# Neural-network predictions for real and hypothetical materials (not first-principles results)

With ML-r²SCAN+U, we obtain for GaFeWO₆ (gallium iron tungsten oxide) (P2/m, no. 10) a vibrational free energy (50 K) of 71.7 meV/atom.

Calculations on K3Tl(SeO3)2 (P-3) with ML-DFT (r2SCAN) yield a vibrational free energy (50 K) of 46.0 meV/atom.

With ML-DFT (r2SCAN), we obtain for As1 Nb1 O4 (C2/c, no. 15) a vibrational free energy (50 K) of 68.5 meV/atom.

Calculations on InCrN₂ (indium chromium nitride) (P6₃/mmc, no. 194) with ML-DFT (r2SCAN) yield a vibrational free energy (50 K) of 67.7 meV/atom.

Calculations on Ti2S (P63/mmc) with ML-DFT (r2SCAN) yield a vibrational free energy (50 K) of 48.0 meV/atom.

Calculations on Lu3CuO6 (P-1) with ML-DFT (r2SCAN) yield a vibrational free energy (50 K) of 61.0 meV/atom.

Calculations on SnSeO4 (P21/c) with ML-DFT (r2SCAN) yield a vibrational free energy (50 K) of 69.0 meV/atom.

With ML-DFT (r2SCAN), we obtain for CsBiO₂ (cesium bismuth oxide) (C2/c, no. 15) a vibrational free energy (50 K) of 38.1 meV/atom.

Calculations on K2 Lu1 Mo1 O8 P1 (P3₁, no. 144) with ML-DFT (r2SCAN) yield a vibrational free energy (50 K) of 70.3 meV/atom.

With ML-DFT (r2SCAN), we obtain for O6 P1 Rb2 V1 (P2₁/c, no. 14) a vibrational free energy (50 K) of 73.2 meV/atom.

With ML-r²SCAN+rVV10, we obtain for Cd1 Ge4 Te8 Zn3 (R3m, no. 160) a vibrational free energy (50 K) of 19.1 meV/atom.

Calculations on As4 Ge1 Mg2 Si1 (I4̄, no. 82) with ML-r²SCAN+rVV10 yield a vibrational free energy (50 K) of 38.8 meV/atom.

With ML-DFT (r2SCAN), we obtain for SrBi₂Al₂O₇ (strontium bismuth aluminum oxide) (C2, no. 5) a vibrational free energy (50 K) of 66.2 meV/atom.

With ML-DFT (r2SCAN), we obtain for Bi2 F2 K2 O9 S3 (I4/mmm, no. 139) a vibrational free energy (50 K) of 65.4 meV/atom.

Calculations on Sr₂PbMoO₆ (strontium lead molybdenum oxide) (P2₁/c, no. 14) with ML-r²SCAN+U yield a vibrational free energy (50 K) of 50.5 meV/atom.

With ML-r²SCAN+rVV10, we obtain for Co2PbTe3 (P21/m) a vibrational free energy (50 K) of 20.7 meV/atom.